formula & symmetry & system & functional & remark & change of the net moment by a vacancy [μB] \\
\hline
monoclinic Ba2(O2)3 & C2/m, #12 & neutral vacant oxygen site & ML-r2SCAN & - & -0.01 \\
orthorhombic scandium barium nitride ScBa2N & Cmmm, #65 & neutral vacant nitrogen site & ML-r2SCAN & - & 0.01 \\
Nb2Ir3 & Immm & neutral Nb vacancy & ML-r2SCAN & - & 0.00 \\
tetragonal RbCu2SbTe4 & I-42m, #121 & neutral vacant copper site & ML-r²SCAN+rVV10 & - & 0.00 \\
rhombohedral BiSc(BO3)2 & R-3c, #167 & neutral vacant oxygen site & ML-r2SCAN & - & 0.00 \\
monoclinic gallium aluminum oxide Ga4Al2O9 & C2/m, #12 & neutral vacant oxygen site & ML-HSE06 & - & 0.00 \\
trigonal ordered AlSe0.5S0.5 & P3m1, #156 & neutral vacant sulfur site & ML-r²SCAN+rVV10 & - & 0.00 \\
pyrochlore terbium titanate & - & neutral vacant oxygen site & ML-r2SCAN & 4f moments left out & 0.00 \\